Approximate values from a learned model for possibly hypothetical materials (not first-principles results):

When P6/mmm BaAg5(10-10) on P-3m1 Ag2BaS2(0001) is calculated with ML-r²SCAN+rVV10 with HSE06 band edges (remark: this method failed a lab check), the electron barrier is 0.35 eV.
When ZrTe (101̄1) on LaYO₃ (110) is calculated with ML-r²SCAN+rVV10 with HSE06 band edges (remark: this method failed a lab check), the electron barrier is 2.04 eV.